Sr3VSb3 (#14)
functional: ML-vdW-DF-cx
energy of formation: -0.7 eV per atom

Ti3Ga (#194)
functional: ML-PBEsol
energy of formation: -0.4 eV per atom

Sr2Pd2Zr3 (C2/m)
functional: ML-r2SCAN
energy of formation: -0.3 eV per atom

K2MgIn2Bi2 (#107)
functional: ML-r2SCAN+rVV10
energy of formation: -0.3 eV per atom

BaSr3Pd2 (C2/m)
functional: ML-r2SCAN+rVV10
energy of formation: -0.4 eV per atom

Al4Sn5 (#12)
functional: ML-r2SCAN
energy of formation: 0.2 eV per atom

La4GeTeSe2 (#10)
functional: ML-r2SCAN+rVV10
energy of formation: -1.9 eV per atom

FrPb3I7 (#156)
functional: ML-r2SCAN+rVV10
energy of formation: -0.9 eV per atom